Surrogate-model predictions

ML-r2SCAN+rVV10 run on Te4O9(0001) (R-3) with a SrMg2Sb2(0001) (P-3m1) overlayer finished: work of separation W_sep = 0.93 J/m2
ML-r2SCAN+rVV10 run on R-3m Ba2NF(10-14) on P4/nmm PbBrF(001) finished: work of separation W_sep = 0.43 J/m2